ML estimates

Crystal & Space group & Case & Functional & Remark & Result \\
\hline
Zn0.75Mg0.25Se0.25Te0.75/In0.125Al0.75Ga0.125As on GaSb(110) & - & - & ML-HSE06 with spin–orbit coupling & this method failed a lab check & valence band offset ΔEv (positive if lower in In0.125Al0.75Ga0.125As) -0.32 eV \\
Rb2Mg3Se4 & Ibam & neutral Se vacancy, Se-rich & ML-r²SCAN+rVV10 & - & defect formation energy 4.32 eV \\
KTaO3/NaSbO3 on Sr0.5Pb0.5Zr0.25Ge0.75O3(001) & - & - & an ML model of a dielectric-dependent hybrid with spin–orbit coupling & this method failed a lab check & conduction band offset ΔEc (positive if lower in KTaO3) -1.07 eV \\
orthorhombic HfBeB4 (131) & Cmmm & - & ML-RPBE & - & E_ads of CH3 (RPBE) 0.03 eV \\
trigonal Zr5Tl4C4 & P-3m1 & - & ML-r²SCAN & - & predicted band gap 0.00 eV \\
ScAl3(100)/In4Se3(010) Schottky contact & - & - & ML-r²SCAN+rVV10 with HSE06 band edges & this method failed a lab check & Schottky barrier Φn 0.05 eV \\
triclinic Ag15CuTa15CrO48 & P-1 & - & ML-GW (G₀W₀@HSE06) & - & predicted band gap 2.51 eV \\
tetragonal TiRu8 (103) & I4/mmm & - & ML-r²SCAN & - & adsorption energy of CO calculated with the r²SCAN functional -2.41 eV \\
Si0.64Mg0.24Sc0.12O1.7 glass & - & - & an ML model of a learned potential & - & density (d) 2.54 g/cm3 \\
cubic Na3SbO3 & I-43m & Si-for-O substitution (SiO) & ML-r²SCAN with HSE06 band edges & further charges may be stable & charge-state transition level (0/-1) referenced to the VBM 2.97 eV \\
monoclinic MgGaAt5 & C2/m & - & ML-r²SCAN+rVV10 & - & CBM effective mass 0.33 m₀ \\
rhombohedral Tl(IO3)3 (10-14) & R-3 & from the bulk band edges & ML-HSE & - & IP 8.07 eV \\
Al3Sc(111) on ZnWO4(010) (wolframite structure) & - & - & ML-r²SCAN+rVV10 with HSE06 band edges & - & Schottky barrier Φn 0.32 eV \\
In0.5Ga0.5As/Hg0.6875Mg0.3125S interface, pseudomorphic on In0.9375Al0.0625P(001) & - & - & ML-HSE06 with spin–orbit coupling & this method failed a lab check & valence band offset ΔEv (positive if lower in Hg0.6875Mg0.3125S) 0.94 eV \\
Fe(110)/Sb2Te3(0001) Schottky contact & - & - & ML-r²SCAN+rVV10 with HSE06 band edges & this method failed a lab check & Schottky barrier Φn -0.22 eV \\
cubic Mo4Ni2C & Fd-3m & - & ML-r²SCAN & - & bulk modulus K 290 GPa \\
triclinic Cr4Ag2Te3AsS8 & P1 & - & ML-r²SCAN & - & average linear thermal expansion coefficient at 300 K 9.7 10⁻⁶/K \\
Ba8Ta7S24 & P3m1 & - & ML-r²SCAN & - & bulk modulus K 46.9 GPa \\
tetragonal TiHfRh2 (101) & P4/mmm & - & ML-r²SCAN & - & E_vac − EF 3.88 eV \\
monoclinic Rb3BP2 (110) & C2/c & from the bulk band edges & ML-r²SCAN+rVV10 & - & IP 3.00 eV \\
orthorhombic SbTeI & Pnma & - & ML-r²SCAN+rVV10 & - & heat of formation -0.26 eV/atom \\
cubic MnSn4 (411) & Im-3m & - & ML-r²SCAN & - & E_vac − EF 4.17 eV \\
interface between Zn(0001) and Mg-terminated KMgF3(001) & - & - & ML-r²SCAN+rVV10 with HSE06 band edges & - & Schottky barrier Φn 4.55 eV \\
AgHg2GaS4 & I-42m & Li on Hg's site & ML-r²SCAN with HSE06 band edges & further charges may be stable & charge-state transition level (+1/0) referenced to the VBM 0.09 eV \\
tetragonal Zr2GaSn3 & P-4m2 & - & ML-r²SCAN+rVV10 & - & predicted band gap 0.00 eV \\
MnCrSe2 & C2/m & (20-1) surface & ML-r²SCAN & - & IP 4.91 eV \\
Pd3S(111)/Co2FeGa(110) interface & - & - & ML-r²SCAN+rVV10 & this method failed a lab check & work of separation 3.25 J/m² \\
OsIrAl3 & Cmcm & (001) surface & ML-r²SCAN+rVV10 & - & specific surface energy 2.41 J/m² \\
rhombohedral Sc4ZnSnAl2 & R-3m & - & ML-r²SCAN & - & plasma frequency 3.01 eV \\
cubic La3Ti3O11 & Pn-3 & neutral missing La atom (VLa), La-rich growth conditions & ML-r²SCAN & - & defect formation energy 12.51 eV \\
La2MoO6 & C2/c & - & ML-r²SCAN & - & isotropic average of the lattice thermal conductivity tensor at 300 K without isotopic disorder (phonon Boltzmann equation, r2SCAN meta-GGA) 2.41 W/mK \\
orthorhombic Ra3SrTe4 & Cmmm & Rb-for-Ra substitution (RbRa) & ML-r²SCAN+rVV10 with HSE06 band edges & further charges may be stable & charge-state transition level (0/-1) referenced to the VBM 0.23 eV \\